Estimated by a model fitted to DFT

At the surrogate r2SCAN level, diffusion of interstitial As in tetragonal tin monoxide (+1 charge state) shows a migration barrier of 0.87 eV.
According to ML-r2SCAN, Va_{B}-mediated Hf_{B} diffusion in zinc-blende boron arsenide (neutral) has a migration barrier of 3.84 eV.
According to ML-estimated HSE06, Va_{Si}-mediated Nb_{Si} diffusion in 4H-silicon carbide (-2 charge state) has a migration barrier of 3.56 eV.
According to ML-predicted HSE06, diffusion of interstitial Pd in hexagonal boron nitride (+2 charge state) has a migration barrier of 0.44 eV.
According to ML-predicted r2SCAN, diffusion of interstitial Sc in anatase titanium dioxide (+3 charge state) has a migration barrier of 1.09 eV.
At the ML-predicted r2SCAN level, Va_{Au}-mediated Re_{Au} diffusion in gold (Au) shows a migration barrier of 1.4 eV.
According to surrogate r2SCAN, diffusion of interstitial In in zircon-type ZrSiO4 (+1 charge state) has a migration barrier of 0.19 eV.
According to estimated HSE06, diffusion of interstitial Re in bulk 2H-molybdenum disulfide (+3 charge state) has a migration barrier of 1.43 eV.
At the estimated r2SCAN level, diffusion of interstitial Pd in tetragonal zirconia (+2 charge state) shows a migration barrier of 2.21 eV.
According to ML-HSE06, Va_{O}-mediated F_{O} diffusion in bixbyite scandium oxide (+3 charge state) has a migration barrier of 1.13 eV.
At the estimated r2SCAN level, Bi migration by the vacancy mechanism in C (Fd-3m) (diamond-cubic, on C's site, paired with a vacancy of C, charge +1) shows a migration barrier of 11.35 eV.
According to estimated r2SCAN, Va_{O}-mediated Te_{O} diffusion in bixbyite indium oxide (+2 charge state) has a migration barrier of 2.7 eV.
According to ML-predicted r2SCAN, Va_{Pt}-mediated Zr_{Pt} diffusion in platinum (Pt) has a migration barrier of 1.54 eV.
At the ML-r2SCAN level, He migration by the interstitial mechanism in AlAs (F-43m) (zinc-blende, charge 0) shows a migration barrier of 0.82 eV.
At the surrogate HSE06 level, diffusion of interstitial In in polar orthorhombic hafnium oxide (+3 charge state) shows a migration barrier of 2.13 eV.
At the ML-predicted r2SCAN level, Va_{Si}-mediated C_{Si} diffusion in orthorhombic nickel monosilicide shows a migration barrier of 1.23 eV.